formula & symmetry & system & theory & IP [eV] \\
\hline
(221)-oriented CuIn$_{3}$P$_{2}$Te$_{2}$ surface & #35 & from the bulk band edges & ML-r²SCAN & 4.8 \\
TiSnSb4Se9 & Cmcm & (001) surface, from the bulk band edges & ML-r2SCAN+rVV10 & 5.1 \\
(110)-oriented O$_{8}$Sr$_{2}$Zr$_{3}$ surface & #12 & from the bulk band edges & ML-HSE06 & 6.7 \\
(103)-oriented AgCoO$_{4}$P surface & #82 & from the bulk band edges & ML-HSE06 & 7.4 \\
(100)-oriented C$_{3}$Y$_{4}$ surface & #220 & from the bulk band edges & ML-r²SCAN & 3.0 \\
(114)-oriented Hf$_{3}$O$_{36}$Pb$_{3}$Sn$_{13}$ surface & #88 & from the bulk band edges & ML-HSE06 & 7.2 \\
(001)-oriented Ba$_{2}$CuO$_{8}$P$_{2}$ surface & #12 & from the bulk band edges & ML-HSE06 & 6.9 \\
(101)-oriented C$_{18}$H$_{26}$F$_{12}$HgN$_{2}$P$_{2}$S$_{2}$ surface & #2 & from the bulk band edges & ML-HSE06 & 6.4 \\
(100)-oriented Ca$_{3}$S$_{2}$Se surface & #43 & from the bulk band edges & ML-HSE06 & 5.4 \\
Ga4SiO8 & C2/m & (101) surface, from the bulk band edges & ML-HSE06 & 9.4 \\
(20$\bar{3}$)-oriented B$_{2}$HfO$_{6}$Sn surface & #2 & from the bulk band edges & ML-r²SCAN & 6.5 \\
(010)-oriented wurtzite-stannite CdCu$_{2}$S$_{4}$Sn surface & - & from the bulk band edges & ML-HSE06 & 5.7 \\
grossite (Al$_{4}$CaO$_{7}$) & - & (041) facet, from the bulk band edges & ML-r²SCAN & 7.2 \\
(001)-oriented CoH$_{8}$Y$_{2}$ surface & #4 & from the bulk band edges & ML-HSE06 & 4.8 \\
(10$\bar{2}$)-oriented B$_{2}$O$_{5}$Sr$_{2}$ surface & #14 & from the bulk band edges & ML-HSE06 & 6.2 \\
(100)-oriented Mg$_{2}$O$_{4}$TeZn$_{3}$ surface & #119 & from the bulk band edges & ML-HSE06 & 5.1 \\